Sr4Rh (Cmmm)
functional: ML-r²SCAN+rVV10
vt: 1.70 km/s

Pd2As (I4/mmm)
functional: ML-DFT (r2SCAN)
bandwidth of hyperbolic dispersion: 0.000 eV

La2SeO6 (P212121)
functional: ML-DFT (r2SCAN)
first-moment Debye temperature: 666 K

titanite (CaTiSiO5) (C2/c)
functional: ML-DFT (r2SCAN)
theoretical density: 3.56 g/cm^3